| compound | space group | case | method | remark | result |
|---|---|---|---|---|---|
| Te-Al-Sb glass (21 at.% Al and 12 at.% Sb, balance Te) | - | - | ML-r2SCAN+rVV10 | a learned potential made the glass | formation energy E_f -0.18 eV atom⁻¹ |
| Zr32O15I32 | P1 | (1-11) surface | ML-r²SCAN | - | surface energy γ 0.27 J/m^2 |